Estimates, from a fitted model

# ML-estimated volume per atom [Å³]; ML-estimated thermal conductivity k [W/(m K)]; ML-estimated temperature of fusion [K]
FeCd6Na12K7O17: 16.39 2.09 1096
V3HoO9: 13.80 2.85 1355
AgLi5C6AsO3: 12.66 2.11 903
Mo2Cs3O9 [P6_3/mmc]: 20.7 1.16 1015
K4Ba4Cl10O: 30.9 0.92 1085
GaCoNd3Te7: 29.2 0.81 1346
Fe3Na2H6Se3O16: 11.06 2.49 785
CuTlF3: 14.55 1.44 893
LiS3: 19.69 2.32 556
RuGeSe [P4/nmm]: 17.11 8.2 1400
ordered PrGe2.5Sn0.5: 21.9 15.7 1252
Ni2H6Pb5SeMo3O21: 13.10 0.97 930
NASICON-type Hf2Na4Si3O12: 12.59 2.91 1861
TaCsCl6 [P2_1/c]: 29.6 0.66 656
H2RhPb3OF9 [P-1]: 13.73 0.63 755
Li3AsS3O: 17.73 2.63 916